These calculated values have been blurred a little, so none is exact

compound; symmetry; system; functional; remark; result
silicon; -; As on the Si sublattice next to substitutional As on the Si site; approximate HSE06; -; neutral-state association energy 0.05 eV
HfZrO4; Pc; F_O-Ta_Hf pair, an ordered alloy; approximate HSE06; -; binding energy (positive if they attract) (F_O(+1) + Ta_Hf(0) → F_O–Ta_Hf(+1)) -0.04 eV
SnO2; P42/mnm; Zr_Sn with a neighbouring V_Sn [-4], rutile; approximate HSE06; -; energy barrier for diffusion (excluding formation) (in all three dimensions) 4.06 eV
ZrO2; -; interstitial N atom with charge +3, tetragonal; approximate r2SCAN; The lowest form's or the saddle's largest moves, in the smaller cell and then in HSE06, add up to over 0.8 Å, so HSE06's value is less sure; migration barrier (in all three dimensions) 1.16 eV
wurtzite BeO; -; F on O's site next to interstitial H; approximate HSE06; -; location of ε(+2/0) above the valence band edge 4.14 eV
wurtzite GaN; -; Sc at a site normally held by Ga paired with Mg substituting for Ga at nearest-neighbour distance; approximate HSE06; -; binding energy for E_F pinned at mid-gap 0.13 eV
o-HfO2; Pca21; nearest-neighbor pair of a missing O atom and Sc in place of one Hf atom; approximate HSE06; the host may rearrange around Sc_Hf(+1); binding energy (positive if they attract) (Fermi level at the host's own trapped hole's level) 0.43 eV
diamond; -; Sn on C's site next to Sn on C's site; approximate HSE06; Sn_C–Sn_C(0) may not be converged; energy lowering upon pairing, Sn_C(0) + Sn_C(0) → Sn_C–Sn_C(0) -4.51 eV
wurtzite AlN; -; single Ca atom replacing Al next to Y substituting for Al; approximate HSE06; -; binding energy, neutral complex from neutral partners -0.62 eV
GeO2; -; interstitial C atoms [+4], α-quartz; approximate r2SCAN; "r2SCAN's barrier changed by +0.40 eV from the smaller supercell to the larger, so it may not be converged in the cell's size; In r2SCAN a form with the displaced host atom further from the guest, or the host further rearranged, lies up to 0.3 eV below the lowest compact form"; migration barrier (in all three dimensions) 1.26 eV
bulk 2H-WS2; -; first-neighbour pair formed by Re occupying one W site and a single Cl atom replacing S; approximate HSE06; the donor level of Re_W is probably too deep; binding energy (attraction positive) for Cl_S(+1) + Re_W(0) → Cl_S–Re_W(+1) 0.23 eV
β-Si3N4; -; O atom occupying a N site paired with an O atom at an interstitial site; approximate HSE06; the host may rearrange around O_N(0); binding energy with pair and constituents neutral 4.22 eV
bulk 2H-MoS2; -; +1 state of diffusing K interstitials; approximate r2SCAN; r2SCAN's barrier changed by -0.35 eV from the smaller supercell to the larger, so it may not be converged in the cell's size; diffusion barrier (within the (0 0 1) plane) 1.44 eV
TiO2; I41/amd; Sb migration by the interstitial mechanism, anatase, charge +5; approximate r2SCAN; In r2SCAN a form with the displaced host atom further from the guest, or the host further rearranged, lies up to 0.4 eV below the lowest compact form; diffusion barrier (in all three dimensions) 2.14 eV
2H-WSe2; -; O_Se-O_Se pair; approximate HSE06; -; defect-pair binding energy for O_Se(0) + O_Se(0) → O_Se–O_Se(0) 0.37 eV
alpha-quartz SiO2; P3221; Ga_Si-Mg_Si complex; approximate HSE06; -; (-1/-2) level measured from the valence band maximum 3.65 eV
crystalline InGaZnO4, with Ga and Zn ordered in rows; -; Sn on In's site next to W on In's site; approximate HSE06; at or just beyond a band edge in HSE06; ε(+2/+1) − E_V 3.11 eV
rock-salt MgO; -; As in interstitial configuration with charge +3; approximate r2SCAN; -; long-range migration barrier (in all three dimensions) 1.97 eV
litharge-type SnO; -; F occupying one O site with a vacancy left by a missing Sn atom as its nearest neighbour; approximate HSE06; -; equilibrium binding energy at mid-gap 0.6 eV
α-Al2O3; R-3c; complex of fluorine substituting for oxygen and magnesium at an aluminum site; approximate HSE06; -; complex binding energy with E_F at the valence band's top -0.07 eV
wurtzite ZnO; -; vacancy on the Zn sublattice immediately neighbouring Li at a site normally held by Zn; approximate HSE06; Li_Zn probably holds its hole too weakly here; binding energy for E_F pinned at the conduction band's bottom -0.79 eV
ZrSiO4; I41/amd; oxygen vacancy next to a missing silicon atom; approximate HSE06; v_O–v_Si can rearrange into a lower defect; location of ε(-2/-3) above the valence band edge 5.89 eV
zinc-blende ZnTe; -; N_Te-V_Zn complex; approximate HSE06; "N_Te–v_Zn(+2) can rearrange into a lower defect; the host may rearrange around N_Te–v_Zn(+2); N_Te–v_Zn(+1) can rearrange into a lower defect; the host may rearrange around N_Te–v_Zn(+1); N_Te–v_Zn can rearrange into a lower defect"; transition level above valence band (+2/+1) 0.23 eV
hafnon, HfSiO4; -; N-on-O substitution and a single La atom replacing Hf on neighbouring sites; approximate HSE06; "La_Hf–N_O(+1) has rearranged away from the named sites; the host may rearrange around La_Hf–N_O(+1)"; energy gain upon La_Hf(-1) + N_O(+2) → La_Hf–N_O(+1) 1.05 eV